Estimates, from a fitted model

For each compound: ML-estimated electrical resistivity [μΩ·cm]; ML-estimated modulus of compression [GPa]
EuFe3P3 (europium iron phosphide) = 320, 74
GdIn4Ge2Au = 58, 69
LaGa2Ge2 = 35, 74
Au3B2 = 28, 160
CaCu2P2 (calcium copper phosphide) = 42, 88
LaB2Pt2N = 72, 209
As1 Co1 La1 S1 (space group P4/nmm) = 260, 83
GdNi3C (gadolinium nickel carbide) = 110, 148
SrGa3Rh intermetallic = 43, 74
B2 C1 Ir2 Lu1 = 54, 247
K0.09Na1.71Mo6Se6 (potassium sodium molybdenum selenide) = 120, 40.5
Ag1 Al4 Ge2 Nd1 = 56, 81
TmV2In4 intermetallic = 53, 89
N1 P1 Rh2 = 69, 213
Ti4Mn2O (titanium manganese oxide) = 110, 169
MgSc3O0.05C0.95 = 150, 91
Sr0.2La0.8Ga6 intermetallic = 48, 69
Nb2NiC (niobium nickel carbide) = 69, 220
N1 O1 Zr6 = 140, 138
C1 Co2 Si2 Y1 = 55, 163
RhPt2.94Al0.06 intermetallic = 15, 271
As1 B1 Ni1 O1 = 160, 86
Ti2In0.95Mg0.05C (titanium indium magnesium carbide) = 23, 142
NdNb2As2 (neodymium niobium arsenide) = 80, 111